Estimates, from a fitted model

Columns: ML-estimated forbidden gap [eV]; ML-estimated compression modulus [gigapascals]
W<sub>0.7</sub>Mo<sub>0.3</sub>Te<sub>2</sub>, 0.27 35
K<sub>2</sub>ZnO<sub>2</sub>, 3.73 48
Rb<sub>3</sub>Na<sub>0.75</sub>H<sub>0.25</sub>Mo<sub>2</sub>O<sub>8</sub>, 4.59 29
NaNb<sub>0.96</sub>Ta<sub>0.04</sub>O<sub>3</sub>, 3.43 120
H<sub>6</sub>SSn<sub>2</sub>, 4.15 9
Ag<sub>3</sub>S<sub>4</sub>Ta, 2.61 24
tetragonal Ti<sub>0.7</sub>V<sub>0.3</sub>O<sub>2</sub> (I4<sub>1</sub>/amd), 1.57 180
Cs<sub>2</sub>InP<sub>2</sub>S<sub>7</sub>, 2.76 16
Ta<sub>2</sub>MoO<sub>5</sub>S, 0.97 150
Sn(BiSe<sub>2</sub>)<sub>2</sub>, 0.38 43
K₀.₉₈Rb₀.₀₂LaSiS₄, 3.85 27
K3Nb2CuSe11.96S0.04, 1.34 21
Al<sub>4</sub>FeS<sub>7</sub>, 2.30 55
MnRe<sub>1.8</sub>P<sub>0.2</sub>O<sub>8</sub>, 2.73 45
CaSnGeO<sub>5</sub>, 4.44 110
orthorhombic NdPO<sub>2</sub>N (Imma), 4.35 110
TlSbO<sub>2</sub>, 2.27 27
V0.1Nb1.9GeO6, 2.12 130
CGe<sub>0.3</sub>Si<sub>0.7</sub>, 2.85 210
KLuZn<sub>2</sub>Br<sub>2</sub>O<sub>3</sub>, 5.13 34
Hg<sub>0.0463</sub>Cd<sub>0.8797</sub>Al<sub>0.066</sub>Te<sub>1.008</sub>, 1.40 41
FeSbSe<sub>2</sub>Br, 1.20 28
GaAgHg<sub>2</sub>Te<sub>4</sub>, 0.33 40
SeF6 (Pnma), 6.88 7.1